Machine-learning estimates, not calculations

When C15 YRh2(110)/rhombohedral NdAlO3(11-20) is calculated with estimated r2SCAN+rVV10 (remark: this method failed a lab check: work of separation), the work of separation is 1.95 J/m².